Estimates, from a fitted model

ML-estimated fundamental gap [eV]:
O2SeTb0.7Yb1.3 = 2.33
Cs2Na0.8Rb0.2BiBr6 = 2.62
CuSnTe2 = 0.58
AgPbIS = 1.70
Tl0.04Cu0.46GePb1.75S4 = 1.60
Zn6O5F2 = 3.74
Cu0.5GePb1.225Hg0.525S4 = 1.62
CeHo2O5 = 3.30
Cs2BeSnSe4 = 2.30
In0.6965V0.2985Se0.995B0.01 = 0.79
Pb0.96Ba0.04S = 0.54
Nd3Al9AgBiS20 = 2.27
AgYSe1.96S0.04 = 1.86
Lu0.4Tm0.6VO4 = 3.64
cesium hexabromoselenate [Fm-3m, #225] = 2.19
RbYHgSe3 = 2.44
KCd3.75Zn0.25As3 = 0.52
Li2Zn3(SeO3)4 = 4.97
Rb2SrTa2Se11 = 1.55
InFe2O5 = 1.84
Sr0.1Pb0.9SO3 = 4.11
GeBi2Te3.84Se0.16 = 0.24
TiN3.6Br0.4O12 [P21/c] = 3.47
PSeBr = 2.37
Y0.98Dy0.02VO4 = 3.77
Hg0.3Zn0.7C2S2As2 = 2.28
PdSO = 1.34
Ba0.96Ca0.04MoO4 = 4.40
RuS1.824O0.096 = 1.37
K2MgSe8Ge3 = 2.21
Li0.9Zn0.1Ge1.91Ga0.09N3 = 3.71
Cs4ZrSe4 = 3.01